Machine-learning estimates, not calculations

{"compound": "4H-SiC", "system": "N_i-B_C complex", "method": "surrogate hybrid DFT (HSE06)", "binding energy (positive if they attract) (Fermi level at the conduction band's bottom) [eV]": -0.34}
{"compound": "beta-Ga2O3", "system": "Li_i-V_O complex", "method": "ML-hybrid DFT (HSE06)", "remark": "shallow levels aren't counted", "transition level above valence band (+3/+1) [eV]": 2.39}
{"compound": "tetragonal ZrO2", "system": "Ni_i migration, +1 charge state", "method": "estimated DFT (r2SCAN)", "migration barrier [eV]": 1.69}
{"compound": "zincblende GaAs", "space_group": "F-43m, No. 216", "system": "O_i-Cu_Ga complex", "method": "ML-hybrid DFT (HSE06)", "remark": "shallow levels aren't counted", "transition level above valence band (-1/-2) [eV]": 0.62}
{"compound": "hexagonal La2O3", "system": "diffusion of La-site Ta via La vacancies, -1 charge state", "method": "ML-predicted hybrid DFT (HSE06)", "migration barrier [eV]": 2.36}
{"compound": "C", "space_group": "Fd-3m", "system": "As on C's site next to Pt on C's site", "method": "ML-predicted hybrid DFT (HSE06)", "binding energy (positive if they attract) (Fermi level at the valence band's top) [eV]": -1.31}
{"compound": "Sc2O3", "space_group": "Ia-3", "system": "Cu migration by the interstitial mechanism, bixbyite, charge +1", "method": "estimated hybrid DFT (HSE06)", "migration barrier [eV]": 0.83}
{"compound": "quartz (SiO2)", "space_group": "P3221, No. 154", "system": "O_i-K_i complex", "method": "ML-hybrid DFT (HSE06)", "remark": "shallow levels aren't counted", "transition level above valence band (+2/+1) [eV]": 0}
{"compound": "beta-Si3N4", "system": "Mn_i-Se_N complex", "method": "surrogate hybrid DFT (HSE06)", "remark": "shallow levels aren't counted", "transition level above valence band (+2/+1) [eV]": 2.33}
{"compound": "o-HfO2", "space_group": "Pca21, No. 29", "system": "Co_i-La_Hf complex", "method": "ML-hybrid DFT (HSE06)", "binding energy (positive if they attract) (La_Hf(-1) + Co_i(+3) → La_Hf–Co_i(+2)) [eV]": 0.85}
{"compound": "Al2O3", "space_group": "R-3c", "system": "Br migration by the interstitial mechanism, corundum, charge +3", "method": "ML-DFT (r2SCAN)", "migration barrier [eV]": 2.66}
{"compound": "HfZrO4", "space_group": "Pc", "system": "Na on Zr's site next to interstitial Fe, an ordered alloy", "method": "ML-predicted hybrid DFT (HSE06)", "remark": "shallow levels aren't counted", "transition level below conduction band (+1/0) [eV]": 4.05}